Surrogate-model predictions for possibly hypothetical materials (not simulated directly)

[ML-DFT-r2SCAN] melt-quenched amorphous (Ga0.9Sc0.1)2O3 (remark: a learned potential made the glass): predicted gap with tail states = 3.25 eV
[ML-DFT-r2SCAN] melt-quenched amorphous Mg36.9Sr7.2Ta3.8O49N3.1 (remark: a learned potential made the glass): predicted gap with tail states = 3.12 eV
[ML-DFT-HSE06] melt-quenched amorphous Ta28.6Y4.7O43.4N23.4 (remark: a learned potential made the glass): predicted gap with tail states = 3.29 eV
[ML-DFT-r2SCAN] amorphous Sb75Mo25 oxynitride with 8% N (remark: a learned potential made the glass): predicted gap with tail states = 2.23 eV
[ML-DFT-HSE06] melt-quenched amorphous S-As-Al (21 at.% As and 2 at.% Al, balance S) (remark: a learned potential made the glass): predicted gap without tail states = 2.82 eV
[ML-DFT-r2SCAN] melt-quenched amorphous Si23.4Al16.3O38.6N21.7 (remark: a learned potential made the glass): predicted gap with tail states = 3.56 eV
[ML-DFT-HSE06] amorphous Si69Ta29Sr2 oxide (remark: a learned potential made the glass): predicted gap with tail states = 5.21 eV
[ML-DFT-HSE06] melt-quenched amorphous Se-Ge-Ga (28 at.% Ge and 6 at.% Ga, balance Se) (remark: a learned potential made the glass): predicted gap without tail states = 2.21 eV
[ML-r2SCAN+D3] melt-quenched amorphous Se-Te-Ge-S (24 at.% Te, 17 at.% Ge and 4 at.% S, balance Se) (remark: a learned potential made the glass): predicted gap without tail states = 1.44 eV
[ML-DFT-HSE06] melt-quenched amorphous Ta-Si-Al-Sc-O (cation ratio Ta:Si:Al:Sc = 68:18:8:6) (remark: a learned potential made the glass): predicted gap with tail states = 4.78 eV
[ML-DFT-HSE06] melt-quenched amorphous Si20.1Y12.4Sc4O60.2N3.2 (remark: a learned potential made the glass): predicted gap with tail states = 5.19 eV
[ML-DFT-HSE06] melt-quenched amorphous Si28.3Ti7.5O49.4N14.8 (remark: a learned potential made the glass): predicted gap with tail states = 3.21 eV
[ML-DFT-HSE06] melt-quenched amorphous Se-Ga-Al-Ge (26 at.% Ga, 22 at.% Al and 16 at.% Ge, balance Se) (remark: a learned potential made the glass): predicted gap without tail states = 2.26 eV
[ML-DFT-HSE06] melt-quenched amorphous Ge-Ta-O (cation ratio Ge:Ta = 51:49) (remark: a learned potential made the glass): predicted gap with tail states = 4.83 eV
[ML-DFT-HSE06] amorphous Si59Al26Sc15 oxynitride with 20% N (remark: a learned potential made the glass): predicted gap with tail states = 4.51 eV
[ML-DFT-HSE06] melt-quenched amorphous Si-Y-Sr-O (cation ratio Si:Y:Sr = 63:28:9) (remark: a learned potential made the glass): predicted gap with tail states = 5.73 eV
[ML-r2SCAN+D3] melt-quenched amorphous Te-Ge-Se-Sb (25 at.% Ge, 13 at.% Se and 11 at.% Sb, balance Te) (remark: a learned potential made the glass): predicted gap without tail states = 1.04 eV
[ML-DFT-r2SCAN] melt-quenched amorphous Si32.2Y3.2O55.6N9 (remark: a learned potential made the glass): predicted gap with tail states = 3.91 eV
[ML-DFT-HSE06] amorphous As65Ti35 oxide (remark: a learned potential made the glass): predicted gap with tail states = 4.26 eV
[ML-DFT-HSE06] melt-quenched amorphous As-S-Ga-Se (30 at.% S, 9 at.% Ga and 9 at.% Se, balance As) (remark: a learned potential made the glass): predicted gap without tail states = 1.99 eV
[ML-DFT-HSE06] amorphous Sb61Sr39 oxynitride with 28% N (remark: a learned potential made the glass): predicted gap with tail states = 2.94 eV
[ML-DFT-HSE06] melt-quenched amorphous Te-Ge-As (35 at.% Ge and 9 at.% As, balance Te) (remark: a learned potential made the glass): predicted gap without tail states = 1.25 eV
[ML-DFT-HSE06] melt-quenched amorphous Y17.8Si15Mg6.7O54.4N6 (remark: a learned potential made the glass): predicted gap with tail states = 4.73 eV
[ML-DFT-r2SCAN] melt-quenched amorphous Ti-Sr-Si-O (cation ratio Ti:Sr:Si = 65:19:16) (remark: a learned potential made the glass): predicted gap with tail states = 3.11 eV